Estimates for ideal, clean interfaces

ML-r2SCAN+rVV10 run on Mo₃B₂(201)/LuPd(110) finished: work of separation = 3.45 J/m²
ML-r2SCAN+rVV10 run on Cu₃Ge(100)/PtSn₂(111) finished: work of separation = 1.49 J/m²
ML-r2SCAN+rVV10 run on TiAl(001)/NbIr(110) finished: work of separation = 5.81 J/m²
ML-r2SCAN+rVV10 run on NaCl(100)/K₂SnCl₆(110) finished: work of separation = 0.11 J/m²
ML-r2SCAN+rVV10 run on Al(001)–CoSi₂(110) interface (remark: this method has passed no lab check, and failed one on pairs that react) finished: work of separation = 2.72 J/m²
ML-r2SCAN+rVV10 run on FeNi₃(100)/BaCeO₃(001) (remark: this method failed a lab check: work of separation) finished: work of separation = 1.96 J/m²
ML-r2SCAN+rVV10 run on TmIn₃(110)/TaN(112̄0) (P6̄m2) finished: work of separation = 2.73 J/m²
ML-r2SCAN+rVV10 run on Sc(0001)–Ti-terminated Ti₅Si₃(0001) interface (remark: this method has passed no lab check, and failed one on pairs that react) finished: work of separation = 2.85 J/m²